Surrogate-model predictions

orthorhombic CaBr₂ (100) covered by cubic Mo (100) by ML-r2SCAN+rVV10 (remark: this method failed a lab check: work of separation) -> work of separation per unit area 0.72 J/m2
monoclinic Zn₂V₂O₇ (021) covered by cubic CoSi₂ (110) by ML-r2SCAN+rVV10 (remark: this method failed a lab check: work of separation) -> work of separation per unit area 1.31 J/m2
tetragonal AgYTe₂ (001) covered by monoclinic CoGe (100) by ML-r2SCAN+rVV10 (remark: this method failed a lab check: work of separation) -> work of separation per unit area 0.99 J/m2
cubic ZrRh₃ (110) covered by rhombohedral PtCoO₂ (112̄0) by ML-r2SCAN+rVV10 -> work of separation per unit area 3.2 J/m2
R-3m B(01-12) on I-42m Ag2BaGeS4(001) by ML-r2SCAN+rVV10 -> work of separation per unit area 2.63 J/m2
hexagonal Tl (0001) covered by orthorhombic Ti₆Ge₅ (010) by ML-r2SCAN+rVV10 -> work of separation per unit area 1.4 J/m2
P63/mmc Ti3Al(0001) on R-3m RbLuO2(0001) by ML-r2SCAN+rVV10 (remark: this method failed a lab check: work of separation) -> work of separation per unit area 0.48 J/m2
cubic Rh (110) covered by tetragonal Hf₂Si (101) by ML-r2SCAN+rVV10 -> work of separation per unit area 5.33 J/m2
cubic Na₂Se (111) covered by W (100) [Im3̄m] by ML-r2SCAN+rVV10 (remark: this method failed a lab check: work of separation) -> work of separation per unit area 0.76 J/m2
δ-MoN-type MoN (101̄0)–Co (0001) interface by ML-r2SCAN+rVV10 (remark: this method has passed no lab check, and failed one on pairs that react) -> interface separation energy 3.08 J/m2
cubic TmAu (100) covered by trigonal HfTe₂ (0001) by ML-r2SCAN+rVV10 -> work of separation per unit area 1.58 J/m2
tetragonal SrHCl (001) covered by hexagonal CuScO₂ (112̄2) by ML-r2SCAN+rVV10 -> work of separation per unit area 1.04 J/m2
trigonal Pd₃P₂S₈ (0001) covered by orthorhombic Ag₂SO₄ (001) by ML-r2SCAN+rVV10 -> work of separation per unit area 0.33 J/m2
cubic V₃Sb (110) covered by rhombohedral As (0001) by ML-r2SCAN+rVV10 -> work of separation per unit area 3.92 J/m2
I4/mmm In(110) on P-6m2 GaSe(0001) by ML-r2SCAN+rVV10 (remark: this method failed a lab check: work of separation) -> work of separation per unit area 0.32 J/m2
tetragonal MnAl (001) covered by orthorhombic NiSb₂ (101) by ML-r2SCAN+rVV10 -> work of separation per unit area 2.45 J/m2